Estimated by a model fitted to DFT

ML-estimated r2SCAN+rVV10 run on W(111) [Im-3m] on LaCu2(0001) [P6/mmm] finished: separation work = 4.76 J/m^2
ML-estimated r2SCAN+rVV10 run on YB4(100) [P4/mbm] on Al(110) [Fm-3m] finished: separation work = 2.49 J/m^2
ML-estimated r2SCAN+rVV10 run on FePt(100) [P4/mmm] on TiRu(111) [Pm-3m] finished: separation work = 4.76 J/m^2
ML-estimated r2SCAN+rVV10 run on Co(111) [Fm-3m] on IrGe(101) [Pnma] finished: separation work = 3.66 J/m^2
ML-estimated r2SCAN+rVV10 run on Mg3Sb2(0001) [P-3m1] on YOF(01-12) [R-3m] finished: separation work = 1 J/m^2
ML-estimated r2SCAN+rVV10 run on I4/mcm W2B(001) on P-3m1 Co2AlSi2(01-11) finished: separation work = 4.87 J/m^2
ML-estimated r2SCAN+rVV10 run on VRh3(110) [Pm-3m] on ZnF2(100) [P42/mnm] (remark: this method failed a lab check: work of separation) finished: separation work = 1.56 J/m^2
ML-estimated r2SCAN+rVV10 run on NiGe(001) [Pnma] on ZrTe(10-11) [P-6m2] finished: separation work = 2.34 J/m^2
ML-estimated r2SCAN+rVV10 run on Fm-3m Mg2Sn(110) on I-42d AgInS2(110) finished: separation work = 0.99 J/m^2
ML-estimated r2SCAN+rVV10 run on ScSb(100) [Fm-3m] on ZrRu(100) [Pm-3m] finished: separation work = 2.89 J/m^2
ML-estimated r2SCAN+rVV10 run on Sr(0001) [P63/mmc] on Si(110) [Fd-3m] (remark: this method failed a lab check: work of separation) finished: separation work = 2.1 J/m^2
ML-estimated r2SCAN+rVV10 run on TaB2(0001) [P6/mmm] on GaAs(111)B [F-43m] (remark: this method failed a lab check: work of separation) finished: separation work = 3.45 J/m^2